formula  space group  system  theory  work function [eV]
Zn2PtTi (2 1 1) surface  No. 225  -  ML-r2SCAN  4.28
In3Co2La9 (0001) surface  No. 164  -  ML-r2SCAN  2.81
Si3Al (1 1 1) surface  No. 221  -  ML-r2SCAN  4.37
Na2ZnCu3  R-3m  (10-11) surface  ML-r2SCAN  2.64
Hf4TaTi3N3  P-31m  (0001) surface  ML-r2SCAN  4.53
Y5La5Se4 (0 0 1) surface  No. 99  -  ML-r2SCAN  2.55
SnFe4Sc (1 0 0) surface  No. 98  -  ML-r2SCAN  3.91
Cu6Al9La3Ba2 (0 0 1) surface  No. 139  -  ML-r2SCAN  1.91